# Neural-network predictions for possibly hypothetical materials

[an ML model of a learned potential] Te-Se-Si-As glass (23 at.% Se, 15 at.% Si and 7 at.% As, balance Te): ρ_mass = 4.64 g/cm3
[an ML model of a learned potential] Se-Si-Sb glass (15 at.% Si and 12 at.% Sb, balance Se): ρ_mass = 4.02 g/cm3
[an ML model of a learned potential] amorphous Sb71Sr29 oxynitride with 20% N: ρ_mass = 4.80 g/cm3
[an ML model of a learned potential] amorphous Sb39Ge15Te46: ρ_mass = 5.91 g/cm3
[an ML model of a learned potential] Sb3Te7 glass: ρ_mass = 6.09 g/cm3
[an ML model of a learned potential] Te-As-Si-Se glass (23 at.% As, 16 at.% Si and 10 at.% Se, balance Te): ρ_mass = 4.64 g/cm3
[an ML model of a learned potential] S-Se-Ge-Sb glass (30 at.% Se, 29 at.% Ge and 9 at.% Sb, balance S): ρ_mass = 3.78 g/cm3
[an ML model of a learned potential] amorphous Sb72Sc21Ti7 oxynitride with 22% N: ρ_mass = 4.92 g/cm3
[an ML model of a learned potential] amorphous Ge67Y33 oxide: ρ_mass = 4.14 g/cm3
[an ML model of a learned potential] silicon strontium titanium tantalum oxide glass (Sr/(Si+Sr+Ti+Ta) = 0.22, Ti/(Si+Sr+Ti+Ta) = 0.07, Ta/(Si+Sr+Ti+Ta) = 0.06): ρ_mass = 3.17 g/cm3
[an ML model of a learned potential] titanium silicon scandium oxide glass (Si/(Ti+Si+Sc) = 0.32, Sc/(Ti+Si+Sc) = 0.22): ρ_mass = 3.43 g/cm3
[an ML model of a learned potential] yttrium silicon oxide glass (Si/(Y+Si) = 0.25): ρ_mass = 4.58 g/cm3
[an ML model of a learned potential] amorphous Se67Mg33 oxide: ρ_mass = 3.49 g/cm3
[an ML model of a learned potential] Te-Se-As glass (38 at.% Se and 23 at.% As, balance Te): ρ_mass = 4.92 g/cm3
[an ML model of a learned potential] Te-Ge-Se-Sb glass (33 at.% Ge, 18 at.% Se and 10 at.% Sb, balance Te): ρ_mass = 5.26 g/cm3
[an ML model of a learned potential] amorphous Si48Y32Al20 oxynitride with 38% N: ρ_mass = 3.71 g/cm3
[an ML model of a learned potential] Se-Si-Ga glass (43 at.% Si and 9 at.% Ga, balance Se): ρ_mass = 3.56 g/cm3
[an ML model of a learned potential] amorphous Si71Y29 oxynitride with 37% N: ρ_mass = 3.49 g/cm3
[an ML model of a learned potential] As-Se-Si-Te glass (21 at.% Se, 14 at.% Si and 8 at.% Te, balance As): ρ_mass = 4.15 g/cm3
[an ML model of a learned potential] Si-As-Sb-In glass (13 at.% As, 11 at.% Sb and 6 at.% In, balance Si): ρ_mass = 4.15 g/cm3
[an ML model of a learned potential] amorphous Al77Si12Sc11 oxide: ρ_mass = 2.94 g/cm3
[an ML model of a learned potential] silicon magnesium oxide glass (Mg/(Si+Mg) = 0.33): ρ_mass = 2.42 g/cm3
[an ML model of a learned potential] amorphous Ge42Se22Te36: ρ_mass = 5.03 g/cm3
[an ML model of a learned potential] SiMgYON glass (25.2 at.% Si, 10.3 at.% Mg, 5.8 at.% Y, 37.6 at.% O and 21.1 at.% N): ρ_mass = 3.18 g/cm3
[an ML model of a learned potential] amorphous Ge28Sb26Se46: ρ_mass = 5.02 g/cm3
[an ML model of a learned potential] Sb-Ge-Se-Ga glass (30 at.% Ge, 19 at.% Se and 18 at.% Ga, balance Sb): ρ_mass = 5.26 g/cm3
[an ML model of a learned potential] Te-Se-In-Si glass (29 at.% Se, 18 at.% In and 6 at.% Si, balance Te): ρ_mass = 5.15 g/cm3
[an ML model of a learned potential] SiTaON glass (27.4 at.% Si, 7.7 at.% Ta, 46 at.% O and 18.8 at.% N): ρ_mass = 3.75 g/cm3
[an ML model of a learned potential] S-Ge-Sb glass (20 at.% Ge and 7 at.% Sb, balance S): ρ_mass = 2.61 g/cm3
[an ML model of a learned potential] amorphous Si97Sc3 oxide: ρ_mass = 2.21 g/cm3
[an ML model of a learned potential] As-Se-Te-Si glass (29 at.% Se, 26 at.% Te and 4 at.% Si, balance As): ρ_mass = 4.62 g/cm3
[an ML model of a learned potential] Te-Ge glass (35 at.% Ge, balance Te): ρ_mass = 5.35 g/cm3